Formula & Method & Remark & Mean bond length [angstrom] \\
\hline
amorphous Si$_{0.78}$Al$_{0.12}$Ca$_{0.1}$O$_{1.84}$ & ML-r2SCAN+rVV10 & a learned potential made the glass & 1.746 \\